ML-r2SCAN+D4 gives hexagonal Zn2Ag3Y (P63/mmc) a bulk modulus of 91 GPa.